compound, symmetry, system, theory, remark, result
F-43m GaAs(100)/Cmcm Nb3N5(023) stack, -, -, ML-r2SCAN+rVV10, this method failed a lab check, ideal work of separation (W_sep) 1.17 J m-2
calcium palladium germanide (Ca3Pd3Ge8), #71, (112) surface plane, ML-r2SCAN, -, surface energy γ 0.81 J m-2
Fm-3m LiI(111)/P-3m1 MgCl2(0001), -, -, ML-r2SCAN+rVV10 with HSE06 band edges, -, barrier height for holes going from the film to the substrate 3.50 eV
single-layer PdSe2 on a Re(0001) electrode, -, -, ML-r2SCAN+rVV10 with HSE06 band edges, this method failed a lab check, electron Schottky barrier 1.14 eV
PbZrO3/KTaO3 grown on SrTiO3(001), -, -, an ML model of a dielectric-dependent hybrid + SOC, this method failed a lab check, barrier height for holes going from the first layer to the second layer 1.16 eV
B3C8Zr5, #229, -, ML-PBEsol, -, bulk modulus B 251 GPa
calcium gallium palladium fluoride (CaGaPdF9), #12, "Ca vacancy migration, path: the easiest", ML-r2SCAN on a learned potential's paths, -, diffusion barrier 1.78 eV
largely disordered La3Pt on top of a-HfO2, -, -, ML-r2SCAN, a learned potential made the glass, W_sep (unrelaxed) 3.60 J m-2